These calculated values have been blurred a little, so none is exact

compound & symmetry & system & method & remark & result \\
\hline
GaN (gallium mononitride) & - & Vac_{Ga}-S_{N} associate & approximate DFT-HSE06 & S_N–v_Ga can rearrange into a lower defect & trap level Et − Ev (+/0) 0.93 eV \\
monoclinic ZrO2 & P21/c & Ga on Zr's site next to La on Zr's site & approximate DFT-HSE06 & the host may rearrange around Ga_Zr–La_Zr(+1); a lower state of Ga_Zr–La_Zr(+1) may be missing; the host may rearrange around Ga_Zr–La_Zr(0) & trap level Et − Ev (+/0) 0.19 eV \\
Si (elemental silicon) & - & Pt_{Si}-Bi_{Si} associate & approximate DFT-HSE06 & Bi_Si–Pt_Si(-1) has rearranged away from the named sites & trap level Et − Ev (0/−) 0 eV \\
4H-carborundum & - & Sc_{Si}-Be_{Si} associate & approximate DFT-HSE06 & Be_Si–Sc_Si can rearrange into a lower defect & trap level Et − Ev (2−/3−) 2.36 eV \\
α-aluminum(III) oxide & #167 & H_{i}-C_{O} associate & approximate DFT-HSE06 & C_O–H_i(+7) may not be converged; C_O–H_i(+5) may not be converged; the host may rearrange around C_O–H_i(+5) & trap level Et − Ev (7+/5+) 0.26 eV \\
β-Ga2O3 & C2/m & Mg on Ga's site next to a vacancy of Ga & approximate DFT-HSE06 & Mg_Ga–v_Ga(-3) may not be converged; Mg_Ga–v_Ga can rearrange into a lower defect & trap level Et − Ev (2−/3−) 2.16 eV \\
InP (indium monophosphide) & - & Cd_{In}-Cd_{In} associate & approximate DFT-HSE06 & - & trap level Et − Ev (−/2−) 0.05 eV \\
m-hafnium(IV) oxide & - & Li_{i}-Mg_{Hf} associate & approximate DFT-HSE06 & at or just beyond a band edge in HSE06 & trap level Et − Ev (−/2−) 5.84 eV \\